Machine-learning estimates, not calculations

zinc-blende ZnTe, Zn-vacancy-assisted migration of Zn-site Nb, +1 charge state
functional: ML-estimated r2SCAN
migration barrier: 1.57 eV

bixbyite scandium sesquioxide, Sb_i diffusion, -1 charge state
functional: ML-predicted r2SCAN
migration barrier: 1.31 eV

rhombohedral lithium metatantalate, As_i diffusion, +1 charge state
functional: ML-estimated r2SCAN
migration barrier: 1.11 eV

Si3N4 (P63/m), Pt migration by the interstitial mechanism, β-phase, charge +2
functional: ML-estimated r2SCAN
migration barrier: 0.61 eV

monoclinic hafnium(IV) oxide, Ru_i diffusion, +2 charge state
functional: ML-estimated r2SCAN
migration barrier: 3.5 eV

ZrO2 (P21/c), Te migration by the interstitial mechanism, monoclinic, charge +2
functional: estimated r2SCAN
migration barrier: 2.5 eV

SiC (P63mc), Na migration by the vacancy mechanism, 4H, on C's site, paired with a vacancy of C, charge +1
functional: ML-predicted r2SCAN
migration barrier: 4.63 eV

WC-type tantalum(III) nitride, N-vacancy-assisted migration of N-site Au
functional: ML-r2SCAN
migration barrier: 4.95 eV

ZnO (P63mc), Mn migration by the interstitial mechanism, wurtzite, charge 0
functional: surrogate r2SCAN
migration barrier: 0.52 eV

AlN (P63mc), Se migration by the interstitial mechanism, wurtzite, charge -2
functional: ML-r2SCAN
migration barrier: 1.28 eV

wurtzite gallium mononitride, Zr_i diffusion, +4 charge state
functional: estimated r2SCAN
migration barrier: 1.76 eV

zircon-type hafnium(IV) silicate, Pd_i diffusion, +1 charge state
functional: surrogate r2SCAN
migration barrier: 0.44 eV

zinc-blende gallium monophosphide, Y_i diffusion, +3 charge state
functional: ML-estimated r2SCAN
migration barrier: 1.75 eV

diamond-cubic germanium, Sn_i diffusion, +1 charge state
functional: ML-predicted HSE06
migration barrier: 1.06 eV

zinc-blende cadmium(II) telluride, Nb_i diffusion, +1 charge state
functional: surrogate HSE06
migration barrier: 0.96 eV

LaAlO3 (R-3c), Ga migration by the interstitial mechanism, rhombohedral, charge +1
functional: surrogate r2SCAN
migration barrier: 1.21 eV